A fitted model's guesses.

With ML-r2SCAN shifted to the HSE06 gap, we obtain for La4Bi8Br3ClO16 [P-1, no. 2] a Δn (long-wavelength limit) of 0.08. With ML-r2SCAN+rVV10 shifted to the HSE06 gap, we obtain for Rb4ZnAg3Bi2P [Cmcm, no. 63] a Δn (long-wavelength limit) of 0.6. With ML-r2SCAN+rVV10 shifted to the HSE06 gap, we obtain for TlTeS [P21/c, no. 14] a Δn (long-wavelength limit) of 0.8. Calculations on Ag2HgSiSe2Te2 [C2, no. 5] with ML-r2SCAN shifted to the HSE06 gap yield a Δn (long-wavelength limit) of 0.15. Calculations on CaMn4O5 [I-4, no. 82] with ML-r2SCAN+U shifted to the HSE06 gap yield a Δn (long-wavelength limit) of 0.014. With ML-r2SCAN shifted to the HSE06 gap, we obtain for HgWO4 (mercury(II) tungstate) [I41/a, no. 88] a Δn (long-wavelength limit) of 0.07. With ML-r2SCAN+U shifted to the HSE06 gap, we obtain for Cu2NiB2O6 [P21/c, no. 14] a Δn (long-wavelength limit) of 0.19. Calculations on SrSnSi3O9 [P-6c2] with ML-r2SCAN shifted to the HSE06 gap yield a Δn (long-wavelength limit) of 0.011. With ML-r2SCAN shifted to the HSE06 gap, we obtain for RbBaNbO4 [Pnma, no. 62] a Δn (long-wavelength limit) of 0.024. With ML-r2SCAN shifted to the HSE06 gap, we obtain for Sc2Rh4O9 [P-3c1, no. 165] a Δn (long-wavelength limit) of 0.05. With ML-r2SCAN shifted to the HSE06 gap, we obtain for PbPO4 [P21/c, no. 14] a Δn (long-wavelength limit) of 0.04. With ML-r2SCAN shifted to the HSE06 gap, we obtain for BaRh2O4 [Pmmn] a Δn (long-wavelength limit) of 0.19. Calculations on Al2VTe2Se2 [Pbam, no. 55] with ML-r2SCAN+rVV10 shifted to the HSE06 gap yield a Δn (long-wavelength limit) of 0.12. With ML-r2SCAN shifted to the HSE06 gap, we obtain for Cu2AsTmO4 [P-3m1] a Δn (long-wavelength limit) of 0.18. Calculations on SrHfTi2O7 [C2] with ML-r2SCAN shifted to the HSE06 gap + SOC yield a Δn (long-wavelength limit) of 0.05. With ML-r2SCAN+rVV10 shifted to the HSE06 gap, we obtain for CuInSn3S8 [R3m, no. 160] a Δn (long-wavelength limit) of 0.08. Calculations on LaBi2O4Br [P4/mmm] with ML-r2SCAN shifted to the HSE06 gap yield a Δn (long-wavelength limit) of 0.11. Calculations on C14H8CuF4N4O4 [P-1] with ML-r2SCAN+rVV10 shifted to the HSE06 gap yield a Δn (long-wavelength limit) of 0.3. Calculations on Ca6N3Br2F [P-3m1] with ML-r2SCAN shifted to the HSE06 gap yield a Δn (long-wavelength limit) of 0.024. Calculations on C12H19AlO4 [P-1, no. 2] with ML-r2SCAN+rVV10 shifted to the HSE06 gap yield a Δn (long-wavelength limit) of 0.17. With ML-r2SCAN shifted to the HSE06 gap, we obtain for Rb3LiZn2H8 [P-3m1, no. 164] a Δn (long-wavelength limit) of 0.013. With ML-r2SCAN shifted to the HSE06 gap, we obtain for Na2TeUO6 [P21/c, no. 14] a Δn (long-wavelength limit) of 0.04. With ML-r2SCAN shifted to the HSE06 gap + SOC, we obtain for Ca9Te2WO18 [Cm, no. 8] a Δn (long-wavelength limit) of 0.026. Calculations on KTl3Cr2V2F12 [P-4m2, no. 115] with ML-r2SCAN shifted to the HSE06 gap yield a Δn (long-wavelength limit) of 0.013.